crystal & symmetry & system & functional & remark & transition level above valence band (+1/0) [eV] \\
\hline
LaK$_{3}$As$_{2}$ & C2/c, #15 & Zr$_{La}$ & ML-DD-RSH-CAM & further charges may be stable & 1.7 \\
Bi2Mg2Te5 & P-3m1 & Mg on Te's site & ML-r2SCAN+rVV10 with HSE06 band edges & further charges may be stable & 0.8 \\
ordered Hg$_{0.2}$Zn$_{0.8}$Se & P3m1, #156 & In$_{Hg}$ & ML-r2SCAN with HSE06 band edges & further charges may be stable & 1.4 \\
InMg$_{2}$SbN$_{4}$ & I$\bar{4}$2m, #121 & N$_{Mg}$ & ML-HSE & further charges may be stable & 1.9 \\
HgMg$_{2}$S$_{3}$ & Fdd2, #43 & S$_{Mg}$ & ML-HSE & further charges may be stable & 1.1 \\
calcium magnesium diphosphate & P$\bar{1}$, #2 & Al$_{Mg}$ & ML-r2SCAN with HSE06 band edges & further charges may be stable & 6.2 \\
TlTaO4 & Pbcn & interstitial Ta & ML-DD-RSH-CAM & further charges may be stable & 3.7 \\
AlBrCl6 & P21 & Cl vacancy & ML-r2SCAN+rVV10 with HSE06 band edges & further charges may be stable & 1.3 \\
La$_{4}$N$_{2}$Se$_{3}$ & C2/c, #15 & Se$_{N}$ & ML-DD-RSH-CAM & further charges may be stable & 2.6 \\
CdLuAsSe & P3m1, #156 & As$_{i}$ & ML-r2SCAN with HSE06 band edges & further charges may be stable & 0.5 \\
Pt$_{4}$MoCu$_{3}$CaO$_{15}$ & P$\bar{1}$, #2 & Cl$_{O}$ & ML-HSE & further charges may be stable & 1.4 \\
Mg$_{2}$SiTe$_{4}$ & Pnma, #62 & Si$_{Te}$ & ML-DD-RSH-CAM & further charges may be stable & 0.8 \\
Sn2Bi2O7 & Imma & Bi on Sn's site & ML-DD-RSH-CAM & further charges may be stable & 1.5 \\
Mo$_{4}$ThRb$_{4}$O$_{16}$ & C2/c, #15 & Ho$_{Th}$ & ML-r2SCAN with HSE06 band edges & further charges may be stable; 4f levels left out & 1.1 \\
ordered Mg$_{0.75}$Zn$_{0.25}$O & P$\bar{4}$3m, #215 & Al$_{Mg}$ & ML-r2SCAN with HSE06 band edges & further charges may be stable & 4.3 \\
AlInCu$_{2}$S$_{4}$ & I$\bar{4}$2m, #121 & In$_{Cu}$ & ML-r2SCAN with HSE06 band edges & further charges may be stable & 1.4 \\
magnesium silicon diphosphide & I$\bar{4}$2d, #122 & P$_{Si}$ & ML-r2SCAN with HSE06 band edges & further charges may be stable & 1.9 \\
thortveitite-type indium pyrosilicate & - & O$_{i}$ & ML-r2SCAN with HSE06 band edges & further charges may be stable & 1.5 \\
Be$_{2}$Ge$_{2}$AsP$_{3}$ & C2, #5 & Ga$_{Be}$ & ML-r2SCAN with HSE06 band edges & further charges may be stable & 1.5 \\
K2Re3Se6 & C2/c & Se-on-Re antisite defect & ML-HSE & further charges may be stable & 0.5 \\
MgSnP2 & I-42d & Mg vacancy & ML-HSE & further charges may be stable & 0.9 \\
InRbAs & C2/m, #12 & In$_{i}$ & ML-r2SCAN with HSE06 band edges & further charges may be stable & 0.8 \\
C$_{4}$H$_{5}$GdN$_{2}$O$_{7}$S & Cm, #8 & B$_{C}$ & ML-r2SCAN with HSE06 band edges & further charges may be stable & 1.1 \\
Sn$_{7}$Ti$_{3}$O$_{20}$ & Cmmm, #65 & Sb$_{Sn}$ & ML-HSE & further charges may be stable & 3.1 \\
CdIn4As4S & R3m & P on S's site & ML-HSE & further charges may be stable & 0.0 \\
Ag2CdSnS4 & Pc & In on Cd's site & ML-DD-RSH-CAM & further charges may be stable & 2.0 \\
magnesium tin nitride & I$\bar{4}$2d, #122 & Li$_{i}$ & ML-DD-RSH-CAM & further charges may be stable & 2.7 \\
BeLu$_{2}$O$_{4}$ & C2/m, #12 & Ga$_{Be}$ & ML-HSE & further charges may be stable & 4.3 \\
VCl3·6H2O & R-3c & O vacancy & ML-HSE & further charges may be stable & 1.2 \\
Ga$_{27}$As$_{26}$N & P1, #1 & P$_{N}$ & ML-DD-RSH-CAM & further charges may be stable & 0.0 \\
stannic iodate & P$\bar{1}$, #2 & In$_{Sn}$ & ML-HSE & further charges may be stable & 0.6 \\
cadmium germanium diphosphide & I$\bar{4}$2d, #122 & In$_{Cd}$ & ML-r2SCAN with HSE06 band edges & further charges may be stable & 1.7 \\